# Neural-network predictions for real and hypothetical materials

| formula | functional | remark | n-type Schottky barrier height [eV] |
|---|---|---|---|
| P63/mmc C(0001) on I-4 Cu2ZnGeTe4(001) | ML-r2SCAN+rVV10 with HSE06 band edges | this method failed a lab check | 0.03 |
| HfB$_{12}$(110) [Fm$\bar{3}$m]/Sb$_{2}$S$_{3}$(101) [Pnma] Schottky contact, coincidence cell 2 | ML-r2SCAN+rVV10 with HSE06 band edges | this method failed a lab check | 0.75 |
| TaN(10$\bar{1}$0) [P$\bar{6}$m2]/PtGeSe(010) [Pca2$_{1}$] Schottky contact | ML-r2SCAN+rVV10 with HSE06 band edges | this method failed a lab check | 0.33 |
| Ta$_{2}$N(10$\bar{1}$0) [P$\bar{3}$1m]/CaWO$_{4}$(001) [I4$_{1}$/a] Schottky contact | ML-r2SCAN+rVV10 with HSE06 band edges | this method failed a lab check | 0.92 |
| Fd-3m NdPt2(110) on R-3c LaAlO3(0001) | ML-r2SCAN+rVV10 with HSE06 band edges | this method failed a lab check; 4f levels left out | 1.50 |
| Lu(0001) [P6$_{3}$/mmc]/BaI$_{2}$(001) [Pnma] Schottky contact | ML-r2SCAN+rVV10 with HSE06 band edges | this method failed a lab check | 0.52 |
| Cu(100) [Fm$\bar{3}$m]/MnTe(10$\bar{1}$0) [P6$_{3}$/mmc] Schottky contact | ML-r2SCAN+rVV10 with HSE06 band edges | this method failed a lab check | 0.75 |
| TiSi(001) [Pnma]/Cs$_{2}$PtC$_{2}$(10$\bar{1}$0) [P$\bar{3}$m1] Schottky contact | ML-r2SCAN+rVV10 with HSE06 band edges | this method failed a lab check | 1.16 |